Estimates for ideal, clean interfaces

Task: estimate the ML-estimated r2SCAN+rVV10 result for tetragonal Bi2O2Se(103) grown on rhombohedral B6As(10-11).
Answer: work of separation 1.8 J/m²

Q: What does ML-estimated r2SCAN+rVV10 give for monoclinic MoO2(010) grown on cubic YP(100)?
A: The work of separation is 1.06 J/m².